* Sc (211) surface in Fm3̄m: ML-RPBE work function 3.22 eV